Estimates for ideal, clean interfaces

{"compound": "Ti(0001) on SiO2(101) (α-cristobalite structure)", "method": "ML-predicted r2SCAN+rVV10", "remark": "this method failed a lab check: a work of adhesion's change between two substrates", "work of separation [J/m²]": 1.8}
{"compound": "Sr2B2O5 (001) (P21/c)/AlSb (110) (F-43m) junction", "method": "ML-predicted r2SCAN+rVV10", "work of separation [J/m²]": 0.7}
{"compound": "Fm-3m AcH2(110) on Pnma Ru2Si(010)", "method": "ML-predicted r2SCAN+rVV10", "work of separation [J/m²]": 1.9}
{"compound": "HfTe2 (0001) (P-3m1)/SnS (100) (Pnma) junction", "method": "ML-predicted r2SCAN+rVV10", "remark": "this method failed a lab check: work of separation", "work of separation [J/m²]": 0.3}
{"compound": "NiTe2 (0001) (P-3m1)/PrPt2 (100) (Fd-3m) junction", "method": "ML-predicted r2SCAN+rVV10", "work of separation [J/m²]": 1.8}
{"compound": "CuSe2 (101) (Pnnm)/Cu2GeTe3 (010) (Imm2) junction", "method": "ML-predicted r2SCAN+rVV10", "work of separation [J/m²]": 0.5}
{"compound": "Mg (10-10) (P63/mmc)/NaHoS2 (10-14) (R-3m) junction", "method": "ML-predicted r2SCAN+rVV10", "remark": "this method failed a lab check: work of separation", "work of separation [J/m²]": 0.7}
{"compound": "ZrB12 (111) (Fm-3m)/Cu3Au (100) (Pm-3m) junction", "method": "ML-predicted r2SCAN+rVV10", "work of separation [J/m²]": 4.1}